According to ML-r2SCAN and r2SCAN+rVV10, trigonal CuSi6Sn3O16 (P3221) has a static dielectric constant of 12.9.
According to ML-r²SCAN, triclinic C10H9ClO3 (P-1) has a static dielectric constant of 4.03.
According to ML-r2SCAN+U+rVV10 and HSE06, orthorhombic Cs2SnF4 (Pnma) has a static dielectric constant of 9.3.
According to ML-HSE06, orthorhombic ZnTa2O6 (Imm2) has a static dielectric constant of 77.